formula	space group	functional	bulk elastic modulus [GPa]
Zr4AgPbN2 (zirconium silver lead nitride)	Cmcm	ML-DFT (r2SCAN)	141
Sr12PtHf3	P4/mmm	ML-DFT (r2SCAN)	18.9
Bi2NiO5 (bismuth nickel oxide)	Cc	ML-r²SCAN+U	109
ThTeO	P4/nmm	ML-DFT (r2SCAN)	85
YLa2AlO (yttrium lanthanum aluminum oxide)	P4/mmm	ML-DFT (r2SCAN)	76
Se7H16ClNO4	P21	ML-r²SCAN+rVV10	15.1
intermetallic Ba6BeZn4Ni	Im-3m	ML-DFT (r2SCAN)	21.9
SnCdO2F	P4/nmm	ML-DFT (r2SCAN)	97
Sr8PdAu2	C2/m	ML-DFT (r2SCAN)	19.2
MgNbGe (magnesium niobium germanide)	P4/nmm	ML-DFT (r2SCAN)	100
LaTiP2O8	C2	ML-r²SCAN+U	89
Sn3GeBi4Te12	P-3m1	ML-DFT (r2SCAN)	23.3